Surrogate-model predictions

Task: estimate the surrogate r2SCAN+rVV10 result for Co2Si(001) (Pnma) grown on Mg(10-11) (P63/mmc).
Answer: separation work 2.63 J/m^2

Q: What does surrogate r2SCAN+rVV10 give for TbNiSb(100) (F-43m) grown on SiC(100) (F-43m)?
A: The separation work is 3.56 J/m^2.

Task: estimate the surrogate r2SCAN+rVV10 result for Lu(10-11) (P63/mmc) grown on InN(0001)A (P63mc) (remark: this method failed a lab check: work of separation).
Answer: separation work 4.02 J/m^2

Q: What does surrogate r2SCAN+rVV10 give for YAg(110) (Pm-3m) grown on CdAs2O6(10-10) (P-31m) (remark: this method failed a lab check: work of separation)?
A: The separation work is 4.34 J/m^2.

Q: What does surrogate r2SCAN+rVV10 give for TbAs(100) (Fm-3m) grown on CuAu3(110) (Pm-3m)?
A: The separation work is 1.75 J/m^2.

Q: What does surrogate r2SCAN+rVV10 give for R-3 ZnPtF6(01-12) on I-42d CuInSe2(101)?
A: The separation work is 0.61 J/m^2.

Q: What does surrogate r2SCAN+rVV10 give for Zr(10-10) (P63/mmc) grown on W(110) (Im-3m)?
A: The separation work is 4.92 J/m^2.

Task: estimate the surrogate r2SCAN+rVV10 result for NbAu2(10-11) (P6/mmm) grown on ScNi2(100) (Fd-3m).
Answer: separation work 3.46 J/m^2